Rough figures, taken from calculations and perturbed at random

{"formula": "monoclinic HfO2", "sg": "P21/c", "case": "Nb on Hf's site next to interstitial F", "xc": "approximate HSE06", "remark": "Nb_Hf–F_i can rearrange into a lower defect; F_i can rearrange into a lower defect", "binding energy (positive if they attract) (Nb_Hf(0) + F_i(-1) → Nb_Hf–F_i(-1)) [eV]": 0.04}
{"formula": "GaN", "sg": "P63mc, No. 186", "case": "titanium interstitial migration, wurtzite, +2 charge state, unpaired electrons: 2", "xc": "approximate HSE06", "remark": "If the spin changes on the way, to 0 unpaired electrons, the barrier in r2SCAN could be as low as 1.26 eV; If the spin changes on the way, to 0 unpaired electrons, the barrier in HSE06 could be as low as 1.52 eV", "migration barrier (within the (0 0 1) plane) [eV]": 2.22}